{"formula": "Li8TaNb7O24", "sg": "R3", "case": "W on Ta's site, in the growth that favours it most", "xc": "ML-r2SCAN with HSE06 band edges", "remark": "further charges may be stable", "formation energy (E_F = E_g/2) [eV]": -1.10}
{"formula": "Na8Al6Si6O25", "sg": "R3", "case": "Na vacancy, in the growth that favours it most", "xc": "ML-r2SCAN with HSE06 band edges", "remark": "further charges may be stable", "formation energy (E_F = E_g/2) [eV]": 0.61}
{"formula": "CdZn2Ge2Sb3As3", "sg": "C2, #5", "case": "vacancy on the As sublattice (V_As), in the growth that favours it most", "xc": "ML-r2SCAN with HSE06 band edges", "remark": "further charges may be stable", "formation energy (E_F = E_g/2) [eV]": 1.47}
{"formula": "Ir2CaP2", "sg": "P3_221, #154", "case": "C dopant on a P site (C_P), in the growth that favours it most", "xc": "ML-r2SCAN with HSE06 band edges", "remark": "further charges may be stable", "formation energy (E_F = E_g/2) [eV]": 1.89}
{"formula": "TiCa2Se4", "sg": "P2_1, #4", "case": "Tm dopant on a Ti site (Tm_Ti), in the growth that favours it most", "xc": "ML-r2SCAN+rVV10 with HSE06 band edges", "remark": "further charges may be stable", "formation energy (E_F = E_g/2) [eV]": 0.95}
{"formula": "lutetium orthoniobate", "sg": "P2/c, #13", "case": "Lu interstitial (Lu_i)", "xc": "an ML model of the study of a defect (r2SCAN, against HSE06's band edges)", "remark": "further charges may be stable", "ΔE_f of the defect at midgap under optimal growth conditions for its formation [eV]": 1.99}
{"formula": "Zn3Mg2SeS4", "sg": "I-4m2, #119", "case": "Li dopant on a Zn site (Li_Zn), in the growth that favours it most", "xc": "ML-r2SCAN with HSE06 band edges", "remark": "further charges may be stable", "formation energy (E_F = E_g/2) [eV]": 0.07}
{"formula": "AcLiTeO5", "sg": "C2/c, #15", "case": "Zn dopant on a Li site (Zn_Li)", "xc": "an ML model of the study of a defect (r2SCAN, against HSE06's band edges)", "remark": "further charges may be stable", "ΔE_f of the defect at midgap under optimal growth conditions for its formation [eV]": -0.10}
{"formula": "RuTeSe", "sg": "Pca2_1, #29", "case": "Ru on the Te site (Ru_Te), in the growth that favours it most", "xc": "ML-r2SCAN+rVV10 with HSE06 band edges", "remark": "further charges may be stable", "formation energy (E_F = E_g/2) [eV]": 2.73}
{"formula": "yttrium orthotantalate", "sg": "C2/c, #15", "case": "O interstitial (O_i), in the growth that favours it most", "xc": "ML-r2SCAN with HSE06 band edges", "remark": "further charges may be stable", "formation energy (E_F = E_g/2) [eV]": 2.37}
{"formula": "Ga7InO12", "sg": "P-1, #2", "case": "vanadium dopant on an In site, in the growth that favours it most", "xc": "ML-r2SCAN with HSE06 band edges", "remark": "further charges may be stable", "formation energy (E_F = E_g/2) [eV]": -0.66}
{"formula": "IrSb2", "sg": "P2_1/c, #14", "case": "vacancy on the Ir sublattice (V_Ir), in the growth that favours it most", "xc": "ML-r2SCAN with HSE06 band edges", "remark": "further charges may be stable", "formation energy (E_F = E_g/2) [eV]": 2.78}
{"formula": "GaMgAgSe3", "sg": "Cm, #8", "case": "Si dopant on a Ga site (Si_Ga), in the growth that favours it most", "xc": "ML-r2SCAN+rVV10 with HSE06 band edges", "remark": "further charges may be stable", "formation energy (E_F = E_g/2) [eV]": 0.69}
{"formula": "Y2O3", "sg": "Pnma", "case": "F on O's site, in the growth that favours it most", "xc": "ML-r2SCAN with HSE06 band edges", "remark": "further charges may be stable", "formation energy (E_F = E_g/2) [eV]": -1.87}
{"formula": "Cs3VTe4", "sg": "I-42m, #121", "case": "O dopant on a Te site (O_Te), in the growth that favours it most", "xc": "ML-r2SCAN+rVV10 with HSE06 band edges", "remark": "further charges may be stable", "formation energy (E_F = E_g/2) [eV]": 1.18}
{"formula": "TiLi3S4", "sg": "P-43m, #215", "case": "Ti on the Li site (Ti_Li), in the growth that favours it most", "xc": "ML-r2SCAN with HSE06 band edges", "remark": "further charges may be stable", "formation energy (E_F = E_g/2) [eV]": 1.82}